Estimated by a model fitted to DFT

triclinic Ca2V2O7(001) with a monoclinic NbAs2(10-1) overlayer by ML-r²SCAN+rVV10 (remark: this method failed a lab check: work of separation) -> separation work 0.45 J/m²
cubic TiTc(110) with a tetragonal Pd4S(100) overlayer by ML-r²SCAN+rVV10 -> separation work 4.57 J/m²
Fm-3m Au(110) on Fm-3m Cs2TeCl6(110) by ML-r²SCAN+rVV10 (remark: this method failed a lab check: work of separation) -> separation work 0.39 J/m²
cubic Si(110) with a SnSe(010) [Cmcm] overlayer by ML-r²SCAN+rVV10 -> separation work 1.06 J/m²
tetragonal ThSiO4(100) with a cubic GeTe(111) overlayer by ML-r²SCAN+rVV10 -> separation work 0.48 J/m²
tetragonal HfSiO4(101) with a cubic HfRu(110) overlayer by ML-r²SCAN+rVV10 (remark: this method failed a lab check: work of separation) -> separation work 2.22 J/m²
orthorhombic Pd3B(010) with an orthorhombic IrSi(011) overlayer by ML-r²SCAN+rVV10 -> separation work 2.88 J/m²
orthorhombic CaAg(001) with a trigonal PtTe2(0001) overlayer by ML-r²SCAN+rVV10 -> separation work 1.22 J/m²
cubic Cu(111) with a TiSi2(111) [Fddd] overlayer by ML-r²SCAN+rVV10 -> separation work 2.64 J/m²
cubic YMg(100) with a cubic K(100) overlayer by ML-r²SCAN+rVV10 -> separation work 0.57 J/m²
Ga(010) bonded to HfN(001) by ML-r²SCAN+rVV10 (remark: this method has passed no lab check, and failed one on pairs that react) -> ideal work of separation (W_sep) 2.11 J/m²
tetragonal Zr2Ni(211) with a hexagonal NbGe2(10-10) overlayer by ML-r²SCAN+rVV10 -> separation work 3.76 J/m²
cubic Mo3Si(110) with a cubic Li(110) overlayer by ML-r²SCAN+rVV10 -> separation work 2.5 J/m²
rhombohedral AlF3(01-12) with a cubic NaH(100) overlayer by ML-r²SCAN+rVV10 -> separation work 0.29 J/m²
P-3m1 PdTe2(0001) on I-42d SiO2(001) by ML-r²SCAN+rVV10 (remark: this method failed a lab check: work of separation) -> separation work 0.65 J/m²
Ce(001) bonded to rock salt-structured TaN(110) by ML-r²SCAN+rVV10 (remark: this method has passed no lab check, and failed one on pairs that react) -> ideal work of separation (W_sep) 3.75 J/m²
hexagonal CdSe(10-10) with a trigonal SrMg2Bi2(10-11) overlayer by ML-r²SCAN+rVV10 -> separation work 0.54 J/m²
Fd-3m ZrMo2(100) on P-43m Cu3TaSe4(100) by ML-r²SCAN+rVV10 (remark: this method failed a lab check: work of separation) -> separation work 2.3 J/m²
orthorhombic Cu2GeTe3(010) with a cubic Nb3Te(110) overlayer by ML-r²SCAN+rVV10 -> separation work 2.69 J/m²
P4/mmm TiAlN2(001) [rock salt (100)] on Fm-3m Fe3Si(100) by ML-r²SCAN+rVV10 -> separation work 5.25 J/m²
trigonal HfSe2(0001) with a cubic PbTe(110) overlayer by ML-r²SCAN+rVV10 -> separation work 0.35 J/m²
P63/mmc Nd(0001) on P3221 SiO2(10-11) by ML-r²SCAN+rVV10 (remark: this method failed a lab check: work of separation) -> separation work 2.54 J/m²
I4/mmm In(101) on Fm-3m Rb2SnCl6(111) by ML-r²SCAN+rVV10 (remark: this method failed a lab check: work of separation) -> separation work 0.22 J/m²
cubic LiBr(110) with a rhombohedral La2GeI2(0001) overlayer by ML-r²SCAN+rVV10 -> separation work 0.2 J/m²
cubic ZnSe(110) with an orthorhombic Ag2SO4(001) overlayer by ML-r²SCAN+rVV10 -> separation work 0.6 J/m²
Pm-3m FeNi3(110) on F-43m BN(110) by ML-r²SCAN+rVV10 (remark: this method failed a lab check: work of separation) -> separation work 2.58 J/m²
Fd-3m LaPt2(111) on P21/c MoO2(10-1) by ML-r²SCAN+rVV10 -> separation work 3.1 J/m²
cubic CaTe(100) with a tetragonal AuBr(001) overlayer by ML-r²SCAN+rVV10 -> separation work 0.24 J/m²
hexagonal BN(0001) with a cubic Yb(100) overlayer by ML-r²SCAN+rVV10 (remark: this method failed a lab check: work of separation) -> separation work 0.62 J/m²
R-3m B13C2(01-12) on F-43m ZnSe(110) by ML-r²SCAN+rVV10 (remark: this method failed a lab check: work of separation) -> separation work 1.17 J/m²
Pm-3m BaMoO3(100) on I4/mmm Ba2ZnN2(001) by ML-r²SCAN+rVV10 (remark: this method failed a lab check: work of separation) -> separation work 3.82 J/m²
P63/mmc Mg(10-11) on Pm-3m SrHg(110) by ML-r²SCAN+rVV10 -> separation work 1.26 J/m²